Surrogate-model predictions.

ML-hybrid DFT (HSE06) run on Cs₂NaTeOF₁₁ (space group Cmc2₁, orthorhombic) finished: estimated Eg = 4.72 eV
ML-hybrid DFT (HSE06) run on Li₂SrThF₈ (space group I-4m2, tetragonal) finished: estimated Eg = 9.42 eV
ML-hybrid DFT (HSE06) run on SnFe(SCN)4 (space group I-4) finished: estimated Eg = 2.75 eV
ML-hybrid DFT (HSE06) run on C₁₁H₇ClFP₃O (space group P-1, triclinic) finished: estimated Eg = 3.98 eV
ML-hybrid DFT (HSE06) run on Sc₂SnSe₅ (space group Cm, monoclinic) finished: estimated Eg = 0.94 eV
ML-hybrid DFT (HSE06) run on Cu₂TiS₃ (space group P2₁/m, monoclinic) finished: estimated Eg = 0.97 eV
ML-hybrid DFT (HSE06) run on RhTaO₄ (space group Cmm2, orthorhombic) finished: estimated Eg = 2.12 eV
ML-hybrid DFT (HSE06) run on HfTi₂C₃ (space group P-3m1, trigonal) finished: estimated Eg = 0.00 eV
ML-hybrid DFT (HSE06) run on Na₂CdTiF₈ (space group Cmmm, orthorhombic) finished: estimated Eg = 5.91 eV
ML-hybrid DFT (HSE06) run on TlIn₃Cu₃BF₁₉ (space group P-42m, tetragonal) finished: estimated Eg = 2.63 eV
ML-hybrid DFT (HSE06) run on Fr₂UF₈ (space group Imm2, orthorhombic) finished: estimated Eg = 4.47 eV
ML-hybrid DFT (HSE06) run on BiMgO2Cl (space group P21/m) finished: estimated Eg = 4.74 eV